Estimates for ideal, clean interfaces

- cubic Cs(111) on an orthorhombic Ga(001) substrate: surrogate r2SCAN+rVV10 separation work 0.97 J m⁻²
- cubic Li(100) on a rhombohedral BaSiF6(10-10) substrate: surrogate r2SCAN+rVV10 (remark: this method failed a lab check: work of separation) separation work 0.62 J m⁻²
- trigonal Ta2C(0001) on a cubic BN(111)B substrate: surrogate r2SCAN+rVV10 (remark: this method failed a lab check: work of separation) separation work 3.1 J m⁻²
- P63/mmc Co(10-10) on P6/mmm ThNi2(0001): surrogate r2SCAN+rVV10 separation work 3.97 J m⁻²
- Ta(110) coating on N-ended tungsten carbide-type TaN(0001): surrogate r2SCAN+rVV10 (remark: this method has passed no lab check, and failed one on pairs that react) ideal work of separation (W_sep) 6.57 J m⁻²
- orthorhombic Pd3S(001) on a cubic Ca2Nb2O7(110) substrate: surrogate r2SCAN+rVV10 (remark: this method failed a lab check: work of separation) separation work 0.64 J m⁻²
- orthorhombic WP2(021) on a cubic SrSe(100) substrate: surrogate r2SCAN+rVV10 (remark: this method failed a lab check: work of separation) separation work 0.56 J m⁻²
- P42/mnm TaO2(110) on C2/m Pt3Si(11-1): surrogate r2SCAN+rVV10 separation work 1.66 J m⁻²